Surrogate-model predictions

Task: estimate the estimated DFT-HSE06 result for an Y dopant on a Zn site paired with antisite Zn on the Ga sublattice in IGZO [P2/m] (alloy with ordered site occupancy) (remark: shallow levels aren't counted).
Answer: transition level below conduction band (+1/0) 2.7 eV

Task: estimate the ML-predicted DFT-HSE06 result for P on O's site next to interstitial Cr in MgO [Fm-3m] (remark: shallow levels aren't counted).
Answer: transition level below conduction band (+2/+1) 4.05 eV

Task: estimate the ML-DFT-HSE06 result for a Sr dopant on a Hf site paired with Cu in an interstitial position in ordered Hf0.5Zr0.5O2 [Pc] (alloy with ordered site occupancy) (remark: shallow levels aren't counted).
Answer: transition level below conduction band (0/-1) 2.91 eV

Task: estimate the ML-predicted DFT-HSE06 result for P on B's site next to Si on B's site in h-BN [P63/mmc] (remark: shallow levels aren't counted).
Answer: transition level below conduction band (+3/+2) 3.99 eV

Q: What does surrogate DFT-HSE06 give for an As dopant on a Ga site paired with a Mg dopant on a Ga site in zinc-blende gallium antimonide [F-43m] (remark: shallow levels aren't counted)?
A: The transition level below conduction band (0/-1) is 0.17 eV.

Task: estimate the ML-estimated DFT-HSE06 result for an I dopant on an O site paired with a W dopant on an In site in cubic indium oxide (remark: shallow levels aren't counted).
Answer: transition level below conduction band (+6/+4) 2.55 eV

Q: What does estimated DFT-HSE06 give for As on C's site next to interstitial O in C [Fd-3m] (remark: shallow levels aren't counted)?
A: The transition level below conduction band (+1/-1) is 2.61 eV.

Q: What does ML-predicted DFT-HSE06 give for a Mg dopant on a W site paired with a Zr dopant on a W site in 2H-tungsten diselenide (remark: shallow levels aren't counted)?
A: The transition level below conduction band (0/-1) is 1.3 eV.

Task: estimate the surrogate DFT-HSE06 result for a Li dopant on a C site paired with a Se dopant on a Si site in 4H-silicon carbide [P6_3mc] (remark: shallow levels aren't counted).
Answer: transition level below conduction band (+1/0) 2.01 eV

Task: estimate the ML-predicted DFT-HSE06 result for a Cd dopant on a Si site paired with a Ti dopant on a Si site in hafnon (hafnium silicate) (remark: shallow levels aren't counted).
Answer: transition level below conduction band (+2/+1) 7.15 eV

Q: What does ML-estimated DFT-HSE06 give for a Te dopant on an O site paired with vanadium in an interstitial position in cubic yttrium oxide [Ia-3] (remark: shallow levels aren't counted)?
A: The transition level below conduction band (+3/+2) is 3.27 eV.